Machine-learning estimates, not calculations

compound & symmetry & case & method & remark & result \\
\hline
3C-SiC & F-43m & Zn–Be defect pair (Zn_C–Be_i) & ML-predicted HSE06 & shallow levels aren't counted & (+/0) level's depth below the conduction band minimum 1.59 eV \\
wurtzite GaN & P63mc & Mo on Ga's site next to interstitial C & surrogate HSE06 & shallow levels aren't counted & (3+/2+) level's depth below the conduction band minimum 2.38 eV \\
monoclinic ZrO2 & - & C–Na defect pair (C_i–Na_i) & ML-estimated HSE06 & shallow levels aren't counted & (+/-) level's depth below the conduction band minimum 1.88 eV \\